Q: What does ML-r2SCAN give for RuGa3Zn2 (space group P4/mmm)?
A: The formation energy from the elements is -0.10 eV per atom.

Task: estimate the ML-r2SCAN+rVV10 result for Cs3H2Br3 (space group C2/m, no. 12).
Answer: formation energy from the elements -1.42 eV per atom